Q: What does ML-r2SCAN meta-GGA give for Zr₂Sc₉Ti₆N₁₉ (zirconium scandium titanium nitride) (R3̄m)?
A: The σ_abs/V for a small spherical nanoparticle in water at λ = 400–700 nm is 6.44 μm²/μm³.